Machine-learning estimates, not calculations

1. ordered Hf0.5Zr0.5O2 [Pc, no. 7], S–vacancy complex (SO–VO), alloy in an ordered configuration: ML-predicted DFT-HSE06 (remark: shallow levels aren't counted) (+6/+4) level's depth below the conduction band minimum 4.46 eV
2. C [Fd-3m, no. 227], diffusion of interstitial I, diamond-cubic, -1 charge state: ML-DFT-r2SCAN migration barrier 6.03 eV